{"compound": "Zr31TiN32", "space_group": "P3221", "system": "Zr and Ti on each other's sites, charge: 0", "method": "ML-r²SCAN", "energy required to interchange two atoms on nearby lattice sites [eV]": -0.20}
{"compound": "LaScO₃(010) with a Sn(100) overlayer", "method": "ML-r2SCAN+rVV10 with HSE06 band edges", "n-type barrier height [eV]": 2.76}
{"compound": "Ba₆PtBi₂", "space_group": "#71", "method": "ML-r2SCAN+rVV10", "modulus of rigidity [GPa]": 9.9}
{"compound": "VFeCo₂", "space_group": "#123", "system": "(201) slab", "method": "ML-r²SCAN", "work function Φ [eV]": 4.67}
{"compound": "amorphous Ge₀.₁₈Sb₀.₂₆S₀.₅₆", "method": "ML-r2SCAN with HSE06's shift", "remark": "a learned potential made the glass; this method failed a lab check", "estimated optical gap E_opt from Tauc extrapolation [eV]": 1.43}
{"compound": "Pr10Sb3Te3", "space_group": "P-62m", "method": "ML-r²SCAN", "resistivity ρ at 300 K [μΩ cm]": 53}
{"compound": "ScCo2Al10", "space_group": "F-43m", "method": "ML-r²SCAN", "ωp [eV]": 2.27}
{"compound": "Ru₂IrO₅", "space_group": "#15", "method": "ML-r²SCAN", "ωp [eV]": 2.45}